Surrogate-model predictions

Compound  Method  Remark  Interfacial work of separation [J m-2]
I4/mcm Ni2B(110) on Fm-3m LiCl(100)  estimated r2SCAN+rVV10  this method failed a lab check: work of separation  0.85
Pnma SrNbO3(010) on Pa-3 SrN2O6(100)  estimated r2SCAN+rVV10  this method failed a lab check: work of separation  2.55
CoB (210) on a Ni₃Sn₄ (100) substrate  estimated r2SCAN+rVV10  -  3.03
As₂Se₃ (010) on a rhombohedral GeTe (112̄0) substrate  estimated r2SCAN+rVV10  -  0.37
VIr₃ (111) on a PtCoO₂ (0001) substrate  estimated r2SCAN+rVV10  -  6.39
TbAs (100) on a Hg₃S₂Cl₂ (100) substrate  estimated r2SCAN+rVV10  this method failed a lab check: work of separation  1.02
Pt₂Si₃ (0001) on an ε-GaSe (0001) substrate  estimated r2SCAN+rVV10  this method failed a lab check: work of separation  1.06
P6/mmm VB2(10-11) on P-6m2 WC(10-10)  estimated r2SCAN+rVV10  -  3.8
Nb₃S₄ (101̄0) on a ScPt₃ (110) substrate  estimated r2SCAN+rVV10  -  2.43
TiSb₂ (101) on a PtTe₂ (0001) substrate  estimated r2SCAN+rVV10  -  0.78
NiSb (0001) on a SrTl (111) substrate  estimated r2SCAN+rVV10  -  2.16
Fm-3m Rh(100) on P-6m2 ZrTe(10-10)  estimated r2SCAN+rVV10  -  2.51
Fm-3m TbN(100) on P-1 CaGe2O5(010)  estimated r2SCAN+rVV10  -  1.13
Pm-3m HfRu(100) on Fd-3m Si(110)  estimated r2SCAN+rVV10  this method failed a lab check: work of separation  4.96
PtSn₂ (110) on a Pt (100) substrate  estimated r2SCAN+rVV10  -  3.17
P21/c LaTaO4(100) on Fd-3m MgAl2O4(110)  estimated r2SCAN+rVV10  -  1.58